Estimates for ideal, clean interfaces

At the ML-r²SCAN+rVV10 level, NiSi$_2$(110) on SrH$_2$(100) (remark: this method failed a lab check: work of separation) shows a work of separation of 1.12 J/m². According to ML-r²SCAN+rVV10, Pm-3m CsPbF3(110) on I4/mmm Na2HgO2(001) has a work of separation of 0.28 J/m². According to ML-r²SCAN+rVV10, LaGaO$_3$(100) on SrSnO$_3$(101) has a work of separation of 1.77 J/m². According to ML-r²SCAN+rVV10, Cr(111) on Ti$_5$Te$_4$(110) has a work of separation of 1.85 J/m². According to ML-r²SCAN+rVV10, AlP(110) on Cu$_2$GeSe$_3$(010) has a work of separation of 1.75 J/m². At the ML-r²SCAN+rVV10 level, monoclinic BiVO$_4$(010) on ZnAl$_2$S$_4$(100) shows a work of separation of 0.8 J/m². At the ML-r²SCAN+rVV10 level, Cu$_3$Sn(021) on Ho(10$\bar{1}$1) shows a work of separation of 2.74 J/m². According to ML-r²SCAN+rVV10, Cu$_2$CdSiTe$_4$(001) on KCl(100) has a work of separation of 0.26 J/m². At the ML-r²SCAN+rVV10 level, Os(10$\bar{1}$0) on AlGaAs$_2$(112) [zincblende (110)] (remark: this method failed a lab check: work of separation) shows a work of separation of 2.67 J/m². According to ML-r²SCAN+rVV10, CrN(100) on Cu$_2$ZnSnSe$_4$(001) has a work of separation of 1.07 J/m². At the ML-r²SCAN+rVV10 level, NdGa$_2$(0001) on MoN(11$\bar{2}$0) shows a work of separation of 3.25 J/m². At the ML-r²SCAN+rVV10 level, Y$_5$Ge$_3$(10$\bar{1}$0) on HoTe(100) shows a work of separation of 1.55 J/m².